Machine-learning estimates, not calculations

CoAl(110) on KMgF3(110) (cubic perovskite structure) by estimated r²SCAN+rVV10 (remark: this method failed a lab check: a work of adhesion's change between two substrates) -> work of separation 0.55 J m⁻²
tantalum nitride (11-20) [P-6m2] grown on cubic rubidium iodide (110) by estimated r²SCAN+rVV10 (remark: this method failed a lab check: work of separation) -> work of separation 0.74 J m⁻²
cubic LiTl(110) grown on rhombohedral copper indium oxide (01-12) by estimated r²SCAN+rVV10 (remark: this method failed a lab check: work of separation) -> work of separation 1.2 J m⁻²
hexagonal nickel arsenide (10-11) grown on hexagonal molybdenum ditelluride (0001) by estimated r²SCAN+rVV10 (remark: this method failed a lab check: work of separation) -> work of separation 0.82 J m⁻²
hexagonal zirconium(0001) grown on orthorhombic gadolinium scandate (001) by estimated r²SCAN+rVV10 (remark: this method failed a lab check: work of separation) -> work of separation 2.49 J m⁻²
beryllium(0001)/B-terminated magnesium diboride (0001) interface by estimated r²SCAN+rVV10 (remark: this method has passed no lab check, and failed one on pairs that react) -> work of separation 4.32 J m⁻²
P4/mmm CuAu(001) on Pnma LaAsTe(001) by estimated r²SCAN+rVV10 (remark: this method failed a lab check: work of separation) -> work of separation 1.95 J m⁻²
palladium(111)/tungsten trioxide (−101) interface by estimated r²SCAN+rVV10 (remark: this method failed a lab check: a work of adhesion's change between two substrates) -> work of separation 0.58 J m⁻²